Estimates, from a fitted model

For each compound: ML-estimated resistivity [μΩ cm]; ML-estimated atomic volume [Å^3]; ML-estimated highest optical phonon frequency [wavenumbers]; ML-estimated heat of formation [eV/atom]; ML-estimated bulk modulus [GPa]
SrNi3C: 74 13.72 642 -0.16 119
Fe2HoB2C: 93 10.85 973 -0.46 181
Pt0.1Ru0.9: 11.7 13.77 258 -0.01 312
CeSb12Pd4: 138 24.5 193 -0.43 81
RhDyCl: 68 21.6 269 -1.52 64
Mn5O3: 120 11.57 490 -1.41 114
Li3Sn: 43.5 18.02 377 -0.40 27.9
CaSiNi3: 36.5 14.35 360 -0.49 114